Estimates for ideal, clean interfaces

| compound | theory | remark | work of separation W_sep [J/m^2] |
|---|---|---|---|
| Sn(100) on an AlInAs2(100) [zincblende (110)] substrate | surrogate r2SCAN+rVV10 | this method failed a lab check: work of separation | 0.83 |
| Ba2CaWO6(101) on a CaPdF6(01-12) substrate | surrogate r2SCAN+rVV10 | - | 1.06 |